# Approximate values from a learned model for materials that may not exist

## Ba₃SbN in P6₃/mmc, K_{Ba}, in the growth that favours it most
ML-r2SCAN+rVV10 with HSE06 band edges results
remark: further charges may be stable
formation energy in the 0 charge state with the Fermi level at the valence band maximum: 1.03 eV

## strontium hafnium fluoride Sr₃HfF₁₀ in Cmcm, Cuᵢ, in the growth that favours it most
ML-r2SCAN with HSE06 band edges results
remark: further charges may be stable
formation energy in the 0 charge state with the Fermi level at the valence band maximum: 3.77 eV

## copper tantalum vanadium selenide Cu₆TaVSe₈ in F-43m, Vac_{Se}, in the growth that favours it most
ML-r2SCAN with HSE06 band edges results
remark: further charges may be stable
formation energy in the 0 charge state with the Fermi level at the valence band maximum: 2.91 eV

## AgLi₂SbS₄ in I-42m, Cl_{S}, in the growth that favours it most
ML-r2SCAN with HSE06 band edges results
remark: further charges may be stable
formation energy in the 0 charge state with the Fermi level at the valence band maximum: 1.36 eV

## magnesium tantalum nitride Mg₂TaN₃ in C2/m, Ag_{Mg}, in the growth that favours it most
ML-r2SCAN with HSE06 band edges results
remark: further charges may be stable
formation energy in the 0 charge state with the Fermi level at the valence band maximum: 3.26 eV

## BaZn₂(AsO₄)₂ in P2₁/c, Se_{As}, in the growth that favours it most
ML-r2SCAN with HSE06 band edges results
remark: further charges may be stable
formation energy in the 0 charge state with the Fermi level at the valence band maximum: 1.83 eV

## magnesium pyrophosphate in C2/m, Pt_{Mg}, in the growth that favours it most
ML-r2SCAN with HSE06 band edges results
remark: further charges may be stable
formation energy in the 0 charge state with the Fermi level at the valence band maximum: 1.82 eV

## lanthanum disilicate in P-1, N_{O}, in the growth that favours it most
ML-r2SCAN with HSE06 band edges results
remark: further charges may be stable
formation energy in the 0 charge state with the Fermi level at the valence band maximum: 2.03 eV

## Ba8Al10O5(BO3)12 in P-1, interstitial O, in the growth that favours it most
ML-r2SCAN with HSE06 band edges results
remark: further charges may be stable
formation energy in the 0 charge state with the Fermi level at the valence band maximum: 2.27 eV

## silver cadmium fluoride Ag₂Cd₃F₈ in C2/m, Mg_{Cd}, in the growth that favours it most
ML-r2SCAN with HSE06 band edges results
remark: further charges may be stable
formation energy in the 0 charge state with the Fermi level at the valence band maximum: 0.11 eV

## Cu2Ga2Te3S in C2, Mg on Ga's site, in the growth that favours it most
ML-r2SCAN+rVV10 with HSE06 band edges results
remark: further charges may be stable
formation energy in the 0 charge state with the Fermi level at the valence band maximum: 1.13 eV

## Li₂Sr₂Mg₂SiTeSe₂ in P-3m1, F_{Se}, in the growth that favours it most
ML-r2SCAN with HSE06 band edges results
remark: further charges may be stable
formation energy in the 0 charge state with the Fermi level at the valence band maximum: 1.67 eV